Wherever a method is named below, the value is a machine-learned estimate of what it would give, not a calculation or measurement. Some random noise has been added.

If you need the relaxed work of adhesion for an overlayer of Ru(0001) on B-ended aluminium diboride-type HfB2(0001) with 5.0 Cl atoms per square nanometre at the buried interface (remark: not checked against measurements), ML-r2SCAN gives 0.0 J/m².
Note that the ML-HSE06 binding energy (separated minus paired, all defects neutral) for the 1NN complex of a single Ni atom replacing Be with the S interstitial in wurtzite BeO is 7.8 eV.
In the ML-r2SCAN description of Zn(0001) on B-ended CuAl2-type W2B(001) with F at a coverage of 0.80 ML between them (remark: not checked against measurements), the relaxed work of separation (cost per unit area of detaching the film, with the impurity on the more favourable face) is 0.05 J/m².
For a system consisting of the nearest-neighbour configuration of the In_Mo substitutional defect and an added Cu atom on top of the layer in monolayer MoS2, the ML-HSE06 neutral-pair binding energy is 1.9 eV.
We consider a single Ru interstitial and substitutional Cl on the O site on neighbouring sites in ZnO (P63mc), for which the ML-HSE06 neutral-pair binding energy (positive when the pair is more stable than its separate neutral parts) is -0.06 eV.
